Q: What does an ML model of a dielectric-dependent hybrid + spin-orbit coupling give for the β-(AlxGa1−x)2O3 (x = 0.375)–β-Al1.25In0.5Ga0.25O3 heterointerface, coherently strained to (010)-oriented β-Al1.25In0.25Ga0.5O3 (remark: this method failed a lab check)?
A: The Ec(β-Al1.25In0.5Ga0.25O3) - Ec(β-Al0.75Ga1.25O3) is -0.45 eV.